Inset: ScBr3 [R-3]; ML-estimated atomic volume Ω = 30 Å³.